Surrogate-model predictions

surrogate r2SCAN+rVV10 predicts that Ta(110)/rock salt-type HfN(001) (remark: this method has passed no lab check, and failed one on pairs that react) has a work of separation (WoS) of 3.6 J/m2.

surrogate r2SCAN+rVV10 predicts that cubic FeRh(110) with a rock-salt ThP(100) overlayer has a work of interfacial separation of 2.3 J/m2.

surrogate r2SCAN+rVV10 gives tetragonal MgF2(101) with a trigonal CaSb2O6(10-11) overlayer a work of interfacial separation of 0.9 J/m2.

surrogate r2SCAN+rVV10 predicts that cubic C(110) with a cubic LaPb3(110) overlayer (remark: this method failed a lab check: work of separation) has a work of interfacial separation of 2.5 J/m2.

surrogate r2SCAN+rVV10 gives perovskite CaSnO3(010) with a defect chalcopyrite ZnAl2Se4(001) overlayer a work of interfacial separation of 1.6 J/m2.

surrogate r2SCAN+rVV10 predicts that orthorhombic Y3Ge4(001) with an orthorhombic Ti6Ge5(010) overlayer has a work of interfacial separation of 2 J/m2.

surrogate r2SCAN+rVV10 predicts that scheelite-type CaZnF4(112) with an orthorhombic MgB4(100) overlayer has a work of interfacial separation of 1 J/m2.

surrogate r2SCAN+rVV10 predicts that cubic Mg3NF3(100) with a tetragonal NbPd3(001) overlayer (remark: this method failed a lab check: work of separation) has a work of interfacial separation of 1.8 J/m2.

surrogate r2SCAN+rVV10 gives rhombohedral LaCuO3(01-12) with an orthorhombic YGe3(010) overlayer a work of interfacial separation of 6.7 J/m2.

surrogate r2SCAN+rVV10 gives I4/mcm Mo2B(211) on Pm-3m LaPd3(100) a work of interfacial separation of 4 J/m2.

surrogate r2SCAN+rVV10 predicts that cubic TiC(100) with a C15 NdMg2(111) overlayer has a work of interfacial separation of 2.2 J/m2.

surrogate r2SCAN+rVV10 gives perovskite YScO3(100) with an orthorhombic PtO2(010) overlayer a work of interfacial separation of 2 J/m2.

surrogate r2SCAN+rVV10 gives cubic Ag2O(110) with a β-Lu2Si2O7(010) overlayer a work of interfacial separation of 1.9 J/m2.

surrogate r2SCAN+rVV10 gives MAX-phase Ti2GaN(0001) with a hexagonal Ta3AlC2(0001) overlayer a work of interfacial separation of 6.2 J/m2.

surrogate r2SCAN+rVV10 predicts that rhombohedral KSmS2(10-14) with a monoclinic HfS3(001) overlayer has a work of interfacial separation of 0.3 J/m2.

surrogate r2SCAN+rVV10 predicts that orthorhombic Si2N2O(010) with a hexagonal Co(0001) overlayer (remark: this method failed a lab check: work of separation) has a work of interfacial separation of 2.3 J/m2.

surrogate r2SCAN+rVV10 predicts that fcc Pd(100) with a cubic SrTl(110) overlayer has a work of interfacial separation of 3.1 J/m2.

surrogate r2SCAN+rVV10 predicts that tetragonal Hf2Si(101) with a rhombohedral Y2C(0001) overlayer has a work of interfacial separation of 2.4 J/m2.

surrogate r2SCAN+rVV10 gives cubic RuAl(110) with a fcc Ni(111) overlayer a work of interfacial separation of 4.3 J/m2.

surrogate r2SCAN+rVV10 predicts that TiN(001)/molybdite-type MoO3(100) (remark: this method failed a lab check: a work of adhesion's change between two substrates) has a work of separation (WoS) of 1.5 J/m2.

surrogate r2SCAN+rVV10 gives tetragonal V5Si3(101) with a hexagonal Ta2AlC(0001) overlayer a work of interfacial separation of 4.9 J/m2.

surrogate r2SCAN+rVV10 gives hexagonal Co(0001) with an orthorhombic TiSi(001) overlayer a work of interfacial separation of 3.7 J/m2.

surrogate r2SCAN+rVV10 predicts that R-3m B6O(01-12) on Cm AlGa3N4(010) [wurtzite (11-20)] has a work of interfacial separation of 3.1 J/m2.

surrogate r2SCAN+rVV10 gives R3m MoS2(0001) on P4/mbm KAlF4(001) a work of interfacial separation of 0.1 J/m2.

surrogate r2SCAN+rVV10 gives fcc Pb(111) with a cubic LaB6(111) overlayer a work of interfacial separation of 0.9 J/m2.

surrogate r2SCAN+rVV10 gives rhombohedral NaScO2(0001) with a tetragonal BaO2(001) overlayer a work of interfacial separation of 0.6 J/m2.

surrogate r2SCAN+rVV10 predicts that Rh(111)/fluorite-type NiSi2(110) (remark: this method has passed no lab check, and failed one on pairs that react) has a work of separation (WoS) of 4.5 J/m2.

surrogate r2SCAN+rVV10 predicts that I41/a BaMoO4(001) on F-43m SiGe(110) has a work of interfacial separation of 0.9 J/m2.

surrogate r2SCAN+rVV10 predicts that Ir(111)/rutile-type IrO2(101) (remark: this method has passed no lab check, and failed one on pairs that react) has a work of separation (WoS) of 2.8 J/m2.

surrogate r2SCAN+rVV10 predicts that orthorhombic CuTe(001) with a fcc Au(111) overlayer has a work of interfacial separation of 0.7 J/m2.

surrogate r2SCAN+rVV10 predicts that cubic SiC2N4(100) with a cubic RbBr(110) overlayer has a work of interfacial separation of 0.4 J/m2.

surrogate r2SCAN+rVV10 predicts that cubic ZrIr3(111) with a tetragonal CoPt(001) overlayer has a work of interfacial separation of 4.7 J/m2.